Surrogate-model predictions

Fm-3m Rb2S(111) on R-3 ZnPdF6(01-12) | ML-predicted r2SCAN+rVV10 | work of separation (WoS): 1.23 J/m2
Fm-3m hafnium nitride (100)/Fd-3m silicon(111) stack | ML-predicted r2SCAN+rVV10 (remark: this method failed a lab check: work of separation) | work of separation (WoS): 2.47 J/m2
Fm-3m tantalum nitride (100)/Pm-3m ScPt3(110) stack | ML-predicted r2SCAN+rVV10 | work of separation (WoS): 3.52 J/m2
CuZn(110) in contact with yttrium orthosilicate (−111) | ML-predicted r2SCAN+rVV10 (remark: this method failed a lab check: a work of adhesion's change between two substrates) | interfacial cleavage energy: 0.98 J/m2